Estimated by a model fitted to DFT

crystal	symmetry	case	method	migration barrier [eV]
GaN	P63mc	Zr migration by the vacancy mechanism, wurtzite, on Ga's site, paired with a vacancy of Ga, charge -2	ML-estimated hybrid DFT (HSE06)	2.47
fcc Al	-	vacancy-mediated nitrogen diffusion on the aluminum sublattice	surrogate DFT (r2SCAN)	1.42
Al2O3	R-3c	Se migration by the vacancy mechanism, corundum, on O's site, paired with a vacancy of O, charge +2	surrogate DFT (r2SCAN)	2.65
anatase TiO2	-	Ni_i migration, q=0	estimated DFT (r2SCAN)	0.73
fcc Ag	-	vacancy-mediated niobium diffusion on the silver sublattice	ML-DFT (r2SCAN)	0.64
bulk 2H-MoS2	-	Sb_i migration, q=-1	ML-estimated hybrid DFT (HSE06)	0.96
wurtzite BeO	-	In_i migration, q=+1	surrogate hybrid DFT (HSE06)	1.08
Si	Fd-3m	W migration by the interstitial mechanism, diamond-cubic, charge +1	ML-estimated DFT (r2SCAN)	1.66